ML-r²SCAN gives a NdMoN3(010) slab in Pca21 (remark: 4f levels left out) an IP of 5.65 eV.